Machine-learning estimates, not calculations

1. monoclinic HfO2 (P21/c), K on Hf's site next to Se on O's site: estimated HSE06 association energy ((K<sub>Hf</sub>–Se<sub>O</sub>)<sup>-</sup> from K<sub>Hf</sub><sup>3-</sup> + Se<sub>O</sub><sup>2+</sup>, isolated defects minus complex) 2.76 eV